# A fitted model's guesses for materials that may not exist (not simulated directly)

formula & symmetry & case & theory & C_V per unit volume [MJ/(m³ K)] \\
\hline
Li4Ga3Ti3O12Cl & P-43n & 300 K & ML-r2SCAN meta-GGA & 2.13 \\
NaBaN & Pnma & 300 K & ML-r2SCAN meta-GGA & 1.72 \\
Al8BiAs7 & F-43m & 300 K & ML-r2SCAN meta-GGA & 1.55 \\
N2S3O & Cc & 300 K & ML-r²SCAN+rVV10 & 1.58 \\
Ba5MgSe6 & C2/m & at 300 K & ML-r²SCAN+rVV10 & 1.22 \\
MgZn2N2 & P-3m1 & 300 K & ML-r2SCAN meta-GGA & 3.12 \\
Al2AsP & I-42d & at 300 K & ML-r2SCAN meta-GGA & 1.62 \\
Y7ScV8O32 & I-4 & 300 K & ML-r2SCAN meta-GGA & 2.57 \\
KSrF3 & R-3m & 300 K & ML-r2SCAN meta-GGA & 1.91 \\
PaMn2Bi2ClO12 & P-1 & at 300 K & ML-r²SCAN+U & 2.36 \\
Ba4ZrAs4 & P42/nmc & at 300 K & ML-r²SCAN+rVV10 & 1.13 \\
NiSe(CN)6 & Fm-3m & 300 K & ML-r2SCAN meta-GGA & 1.41 \\
BiNiSbO6 & P42nm & at 300 K & ML-r²SCAN+U & 2.66 \\
BaY2Te4 & Fd-3m & 300 K & ML-r2SCAN meta-GGA & 0.98 \\
Bi2OS2 & P-1 & 300 K & ML-r²SCAN+rVV10 & 1.66 \\
PdIn2Se4 & P-3m1 & 300 K & ML-r²SCAN+rVV10 & 1.50 \\
Cs3Fe2AuAl2H12 & P21 & at 300 K & ML-r²SCAN+rVV10 & 1.51 \\
Rb2Ge2Se5 & P21/m & 300 K & ML-r²SCAN+rVV10 & 1.25 \\
Sr7Ta2O12 & P2/c & 300 K & ML-r2SCAN meta-GGA & 2.23 \\
Sr2GaAlO5 & Ima2 & at 300 K & ML-r2SCAN meta-GGA & 2.47 \\
Ag2ZnSiTe4 & I-4 & 300 K & ML-r²SCAN+rVV10 & 1.34 \\
Ba6BiFe(BO3)6 & R-3 & 300 K & ML-r²SCAN+U & 2.10 \\
SrB2C2 & Pnnm & 300 K & ML-r2SCAN meta-GGA & 1.89 \\
CuPdO3 & C2/m & 300 K & ML-r²SCAN+U & 2.85 \\